compound  space group  system  functional  remark  result
Rh2O3  Pbcn  Ni on O's site, in the growth that favours it most  ML-r2SCAN with HSE06 band edges  further charges may be stable  ΔH$_{f}$ (E$_{F}$ = E$_{VBM}$ + E$_{g}$/2) 2.8 eV
antiperovskite K$_{3}$OBr  -  bromine interstitial, in the growth that favours it most  ML-r2SCAN+rVV10 with HSE06 band edges  further charges may be stable  ΔH$_{f}$ (E$_{F}$ = E$_{VBM}$ + E$_{g}$/2) 2.2 eV
As1 Ge1 Mg1 P1  Cc, no. 9  interstitial hydrogen atom, in the growth that favours it most  ML-r2SCAN with HSE06 band edges  further charges may be stable  ΔH$_{f}$ (E$_{F}$ = E$_{VBM}$ + E$_{g}$/2) 1.6 eV
ordered Cd$_{0.5}$Zn$_{0.5}$S  I-42d, no. 122  sulfur vacancy defect  an ML model of the study of a defect (r2SCAN+rVV10, against HSE06's band edges)  further charges may be stable  defect formation energy for a midgap Fermi level, minimized over the allowed atomic chemical potentials 1.6 eV
La1 Mg2 N4 Nb1  Pmn2$_{1}$, no. 31  zirconium substituting for lanthanum, in the growth that favours it most  ML-r2SCAN with HSE06 band edges  further charges may be stable  ΔH$_{f}$ (E$_{F}$ = E$_{VBM}$ + E$_{g}$/2) 0.6 eV
Ag2 Ge1 Hg1 S4  Pc, no. 7  nitrogen substituting for sulfur, in the growth that favours it most  ML-r2SCAN with HSE06 band edges  further charges may be stable  ΔH$_{f}$ (E$_{F}$ = E$_{VBM}$ + E$_{g}$/2) 3.3 eV
Sc2 Se3  Fddd, no. 70  sodium substituting for scandium  an ML model of the study of a defect (r2SCAN, against HSE06's band edges)  further charges may be stable  defect formation energy for a midgap Fermi level, minimized over the allowed atomic chemical potentials 0.7 eV
Al1 N4 Sc1 Sr3  R-3, no. 148  nitrogen interstitial, in the growth that favours it most  ML-r2SCAN with HSE06 band edges  further charges may be stable  ΔH$_{f}$ (E$_{F}$ = E$_{VBM}$ + E$_{g}$/2) 1.8 eV
Ni1 Si64  R-3m, no. 166  interstitial hydrogen atom  an ML model of the study of a defect (r2SCAN, against HSE06's band edges)  further charges may be stable  defect formation energy for a midgap Fermi level, minimized over the allowed atomic chemical potentials 1.7 eV
Er1 Na1 O2  C2/c, no. 15  scandium substituting for erbium, in the growth that favours it most  ML-r2SCAN with HSE06 band edges  further charges may be stable  ΔH$_{f}$ (E$_{F}$ = E$_{VBM}$ + E$_{g}$/2) 0.1 eV
Ge2 O7 Sc2  C2/m, no. 12  interstitial lithium atom  an ML model of the study of a defect (r2SCAN, against HSE06's band edges)  further charges may be stable  defect formation energy for a midgap Fermi level, minimized over the allowed atomic chemical potentials 0.3 eV
Ni3 Ta2 Te8  Pbam, no. 55  molybdenum substituting for tantalum, in the growth that favours it most  ML-r2SCAN with HSE06 band edges  further charges may be stable  ΔH$_{f}$ (E$_{F}$ = E$_{VBM}$ + E$_{g}$/2) 0.5 eV
Bi2(SeO3)3  P21/c  F on O's site, in the growth that favours it most  ML-r2SCAN with HSE06 band edges  further charges may be stable  ΔH$_{f}$ (E$_{F}$ = E$_{VBM}$ + E$_{g}$/2) 0.8 eV
Al3 O6 Y1  P2$_{1}$/m, no. 11  interstitial hydrogen atom  an ML model of the study of a defect (r2SCAN, against HSE06's band edges)  further charges may be stable  defect formation energy for a midgap Fermi level, minimized over the allowed atomic chemical potentials 1.5 eV
Ca3 O1 Sn1  Pm-3m, no. 221  boron substituting for oxygen  an ML model of the study of a defect (r2SCAN, against HSE06's band edges)  further charges may be stable  defect formation energy for a midgap Fermi level, minimized over the allowed atomic chemical potentials 2.4 eV
Ca2 Ge1 O4  Pnma, no. 62  yttrium substituting for calcium  an ML model of the study of a defect (r2SCAN, against HSE06's band edges)  further charges may be stable  defect formation energy for a midgap Fermi level, minimized over the allowed atomic chemical potentials -0.6 eV